Properties predicted by machine learning for known or invented materials (not simulated directly):

## tetragonal Rh in I4/mmm, #139, dilute Pt solute
ML-r2SCAN results
heat of solution from its element: -0.1 eV

## TiSi₂(001) (Fddd) on a chalcopyrite AgGaTe₂(101) substrate
ML-r²SCAN+rVV10 with HSE06 band edges results
remark: this method failed a lab check
electron barrier: 0.5 eV

## BiAsRu2O6 in P-1
ML-r2SCAN results
shear modulus: 50 GPa

## VCr4S8 in Amm2, (001) surface
ML-r2SCAN results
adsorption energy of H by r2SCAN: -0.2 eV

## monoclinic Zn₂H₁₂BrN₁₉(010) in P2₁/c, #14
ML-r2SCAN results
ionization energy: 6.3 eV

## rhombohedral Hf₄ScP₅ in R3̄m, #166
ML-r2SCAN results
formation energy: -1.5 eV/atom

## zircon-type YVO₄(110) with a W(110) overlayer
ML-r²SCAN+rVV10 results
remark: this method failed a lab check
work of separation: 1.7 J/m²

## orthorhombic GaNbSi in Cmcm, #63
ML-r2SCAN results
formation energy: -0.5 eV/atom

## GaN–Mg₀.₂₅Cd₀.₁₂₅Zn₀.₆₂₅O heterointerface, pseudomorphic on GaN(0001)
ML-HSE06 + spin-orbit coupling results
remark: this method failed a lab check
electron barrier from the first layer into the second: -0.4 eV

## tetragonal ZnCdSr₂O₄ in I4̄2m, #121
ML-r2SCAN results
static dielectric constant: 12

## SrHf₀.₇₅Zr₀.₂₅O₃–PbZrO₃ heterointerface, pseudomorphic on Ba₀.₅Ca₀.₅Hf₀.₇₅Ge₀.₂₅O₃(001)
an ML model of a dielectric-dependent hybrid + spin-orbit coupling results
remark: this method failed a lab check
electron barrier from the first layer into the second: -1.6 eV

## glassy As₁₄Te₈₆ (at.%)
ML-r²SCAN+D3 results
remark: a learned potential made the glass
formation energy: 0.1 eV/atom

## monoclinic ZnAc₂BaO₅ in Cm, #8
ML-HSE06 results
static dielectric constant: 30

## monoclinic Sn₇Co₁₆Sc₆ in Pm, #6
ML-r2SCAN results
plasma frequency: 1.5 eV

## amorphous Ga16Si14Se65Te5
an ML model of a learned potential results
density: 3.9 g/cm³

## β-Ga₁.₇₅In₀.₂₅O₃–β-Ga₀.₅Al₁.₅O₃ heterointerface, pseudomorphic on β-AlGaO₃(001)
an ML model of a dielectric-dependent hybrid + spin-orbit coupling results
remark: this method failed a lab check
hole barrier from the first layer into the second: 0.4 eV